Estimates, from a fitted model

For each compound: ML-estimated electron affinity E_A [eV]; ML-estimated band gap [electron volts]
Ba2FeAg5Ge2Se10: 4.40, 1.40
As8S3.24O4.86: 3.49, 2.62
FeH6CBr3O: 3.71, 2.72
Sn0.9956Te0.95S0.05: 4.21, 0.24
Si0.1B0.9: 3.86, 1.88